Estimates, from a fitted model

# ML-estimated bandgap [eV]; ML-estimated mean atomic volume [Å³]; ML-estimated Debye temperature [K]
SrBiFO2: 3.44 16.86 252
Zn2.19Cd0.81P2 (zinc cadmium phosphide): 1.11 19.04 289
Al0.5FeGa2.5 intermetallic: 0.35 15.69 411
ScTe1.8S0.2O5F: 4.38 14.66 293
GaAg2IrSe4 (gallium silver iridium selenide) (I-4, tetragonal): 1.12 23.1 178
K3TbSe3 (potassium terbium selenide): 2.52 32.9 184
CsYHgO3 (cesium yttrium mercury oxide): 3.55 18.85 223
ZrPbSe3 (zirconium lead selenide) (Pnma, orthorhombic): 0.96 26.4 178
Sn0.99Cu0.01S2: 2.14 22.8 230
Ba2ScNb3O11 (barium scandium niobium oxide): 3.58 13.70 422
K2NaYBr6 (potassium sodium yttrium bromide): 5.16 33.6 160
Sr0.06Ba0.94O (strontium barium oxide): 4.21 21.1 287
Li2In2Si0.85Ge0.15S6: 3.56 21.9 280
KAs0.3N0.7O3: 4.01 15.54 259
BiOBr0.23I0.77: 1.74 23.6 151
Hg3PS4Cl: 2.64 23.8 164